Properties predicted by machine learning:

Calculations on CaRh3As2 (space group C2/m) with ML-r²SCAN yield an estimated VBM–CBM gap of 0.0 eV.